Rough figures, taken from calculations and perturbed at random

According to approximate HSE06, the nearest-neighbour configuration of substitutional N on the O site and the Ca_Hf substitutional defect in monoclinic HfO2 has a 0/-2 ionization level above the VBM of 2.16 eV.
According to approximate r2SCAN, the -1 state of C substituting Si and migrating via a Si vacancy in silicon (unpaired electrons: 1) has a migration barrier (in all three dimensions) of 2.75 eV.
According to approximate HSE06, substitutional Zn on the Al site as a nearest neighbour of the Cl-on-O substitution in alpha-Al2O3 has a binding energy of the pair in charge state 0 of 1.13 eV.
At the approximate HSE06 level, a complex of substitutional Cl on the O sublattice and Si replacing a Zr atom in monoclinic ZrO2 shows a charge-conserving binding energy for Cl_O(+1) + Si_Zr(0) → Cl_O–Si_Zr(+1) of 1.5 eV.
At the approximate HSE06 level, Fe on Ga's site next to interstitial Li in monoclinic Ga2O3 shows an equilibrium binding energy at mid-gap of 0.23 eV.
According to approximate HSE06, C in place of one N atom beside C in place of one Ga atom in wurtzite GaN (remark: the host may rearrange around C_Ga–C_N(+3)) has a ε(+3/+1) above the valence band maximum of 0.68 eV.
At the approximate HSE06 level, the F_i defect with a single Be atom replacing Si as its nearest neighbour in 4H-SiC (remark: Be_Si–F_i can rearrange into a lower defect) shows a binding energy of the complex formed via Be_Si(-2) + F_i(+1) → Be_Si–F_i(-1) of 2.95 eV.
According to approximate r2SCAN, vacancy-mediated Ag diffusion in ZrN (Fm-3m) (rock-salt, on Zr's site, paired with a vacancy of Zr) has an activation energy for migration (in all three dimensions) of 3.53 eV.